Output of a DFT surrogate (not calculations).

tetragonal CaAuSb₂ in P4/nmm was studied in ML-PBEsol+SOC, where its resistivity at 300 K equals 51 μΩ cm.